Neither calculated nor measured, every value below is a machine-learned model's estimate of what the named method would find. Some random noise has been added.

For the film-substrate work of separation (including relaxation, with the impurity remaining on the surface where it is more stable) for Sb(0001) on Si-ended FeSi-type CoSi(111) with F at 1.11 monolayer coverage where the two meet (remark: not checked against measurements), the ML-estimated r2SCAN value is 0.16 J/m2.
What does ML-estimated r2SCAN give for the interface segregation energy (referenced to the dopant inside the semiconductor, negative if the best interface site attracts it) of Bi on the Si sublattice placed at the Pt2Ge-on-Si(001) interface (remark: an idealized interface)? -1.55 eV.
In ML-estimated HSE06, the binding energy (cost of moving the two defects far apart, all species neutral) associated with Re on a host lattice site next to substitutional Pd in Si is 0.7 eV.
ML-estimated HSE06 | the nearest-neighbour pair of La substituting for Mo and substitutional As on the Mo site in monolayer MoS2 | binding energy (energy released when two neutral defects form a neutral pair) | 1.2 eV
Using ML-estimated HSE06, we find that the binding energy for an extra Nb atom between lattice sites as a nearest neighbour of the O_Ge substitutional defect in SiGe (remark: all defects neutral) is about 2.24 eV.
For the first-neighbour pair formed by an extra Ru atom between lattice sites and a single Li atom replacing In in InGaAs2 (P-4m2), ML-estimated HSE06 gives the defect-pair binding energy (all species neutral, positive for attraction) as 1.64 eV.
Checked the ML-estimated r2SCAN+rVV10 work of separation (relaxed, with the impurity staying on whichever surface gives the lower energy) for the interface between Ir(001) and RuO2(110) (rutile structure) containing an amount of Cl equivalent to 0.45 ML (remark: this method has passed no lab check, and failed one on pairs that react) and got 0.7 J/m2.
